La2Mg9Pd3Rh16Sr6Zn4 in P1 was studied in ML-r²SCAN, where its estimated band gap equals 0.0 eV.
Within ML-r2SCANh, P2S39Se40Si39 in P1 is found to have an estimated band gap of 1.9 eV.
Within ML-r2SCAN+U+rVV10, Br15Ce2K2MnTl4 in P21/c is found to have an estimated band gap of 0.7 eV.
B6Ca2Pd2PtY4 in P2/m was studied in ML-r²SCAN, where its estimated band gap equals 0.0 eV.